Values estimated by a neural network (not calculations).

Q: What does ML-r2SCAN give for CoNiTe2(110) (P4/mmm)?
A: The electron work function is 4.66 eV.

Task: estimate the ML-r2SCAN result for HfZr12Sc2Mn2Ir6(01-12) (R3m).
Answer: electron work function 3.51 eV

Q: What does ML-r2SCAN give for the (111) surface of Tb2PtZn (P21/m)?
A: The electron work function is 3.39 eV.

Task: estimate the ML-r2SCAN result for YPtPb(001) (P4/nmm).
Answer: electron work function 3.90 eV